Predictions of a model fitted to DFT for real and hypothetical materials (not first-principles results)

[ML-r2SCAN] trigonal Ni2ScLaSi2 (P-3m1, no. 164): predicted energy gap = 0.0 eV